Rough figures, taken from calculations and perturbed at random

ferroelectric orthorhombic HfO2, nearest-neighbor pair of yttrium at a hafnium site and aluminum on the hafnium site by approximate HSE06 (remark: the host may rearrange around Al_Hf–Y_Hf(+2); the host may rearrange around Al_Hf–Y_Hf(+1)) → ε(+2/+1) referenced to the valence band edge 0.47 eV